SnTa₃(PO₄)₆ (R3) by ML-r2SCAN → hole effective mass along the c axis 6.2 m0
LiGd4HfO8 (Cmmm) by ML-r2SCAN → hole effective mass along the c axis 2.17 m0
Li₄SnTe₄ (P4₂/nmc) by ML-r2SCAN+rVV10 → hole effective mass along the c axis 1.14 m0
ZrF4 (Ccce) by ML-r2SCAN+rVV10 → hole effective mass along the c axis 3.9 m0
Al2OSe2 (Cmc21) by ML-r2SCAN → hole effective mass along the c axis 1.96 m0
Bi₅K₃Cl₁₂ (R-3c) by ML-r2SCAN+rVV10 → hole effective mass along the c axis 1.91 m0
Fr5TaO5 (Cmc21) by ML-r2SCAN → hole effective mass along the c axis 8.0 m0
ErNbO4 (I41/a) by ML-r2SCAN → hole effective mass along the c axis 4.9 m0
LiBe₄(BO₃)₃ (Pnma) by ML-r2SCAN → hole effective mass along the c axis 6.4 m0
Ba3Te2S (P-3m1) by ML-r2SCAN+rVV10 → hole effective mass along the c axis 1.21 m0
Ca₂NiGe₂O₇ (P-42₁m) by ML-r2SCAN → hole effective mass along the c axis 12.4 m0
YSc(BO₃)₂ (C2) by ML-r2SCAN → hole effective mass along the c axis 2.71 m0
AuPb₂PaS₅ (Cmc2₁) by ML-r2SCAN+rVV10 → hole effective mass along the c axis 1.07 m0
Mg₁₀Ti₃O₁₄F₄ (Pnnm) by ML-r2SCAN → hole effective mass along the c axis 6.5 m0
Ag₂MgPrF₇ (P4₂/mcm) by ML-r2SCAN → hole effective mass along the c axis 12.0 m0
LaCuO (R-3m) by ML-r2SCAN → hole effective mass along the c axis 2.30 m0
Rb₂SnTe₃S₁₂ (R-3m) by ML-r2SCAN → hole effective mass along the c axis 1.86 m0
Rb₆O₂HBr (P4/mmm) by ML-r2SCAN+rVV10 → hole effective mass along the c axis 7.2 m0
NaCoRhF6 (P312) by ML-r2SCAN+U → hole effective mass along the c axis 22.5 m0
NaCaScCl₆ (P-31c) by ML-r2SCAN+rVV10 → hole effective mass along the c axis 1.34 m0
Ba₂TmF₇ (P3m1) by ML-r2SCAN → hole effective mass along the c axis 13.3 m0
K₂PbTeCl₂ (I4/mmm) by ML-r2SCAN+rVV10 → hole effective mass along the c axis 2.76 m0
Li₆O₂IBr (P4/mmm) by ML-r2SCAN+rVV10 → hole effective mass along the c axis 3.3 m0
K₃BeV₆As₃O₃₀ (P-1) by ML-r2SCAN → hole effective mass along the c axis 12.4 m0
C4H10CdBr4F6N2 (C2/c) by ML-r2SCAN+rVV10 → hole effective mass along the c axis 2.35 m0
Cu₂CoSnTe₄ (I-42m) by ML-r2SCAN → hole effective mass along the c axis 0.69 m0
Mg2SiTe3Se (Pnma) by ML-r2SCAN → hole effective mass along the c axis 1.60 m0
MgLu₄CuO₈ (Cmmm) by ML-r2SCAN → hole effective mass along the c axis 2.26 m0
SrPdF4 (Fddd) by ML-r2SCAN → hole effective mass along the c axis 9.1 m0
Zn₂MoH₁₀Ir (Cmcm) by ML-r2SCAN+U → hole effective mass along the c axis 1.49 m0
IBrClF (Cc) by ML-r2SCAN+rVV10 → hole effective mass along the c axis 1.58 m0
Y2ZnS4 (Pnma) by ML-r2SCAN → hole effective mass along the c axis 1.19 m0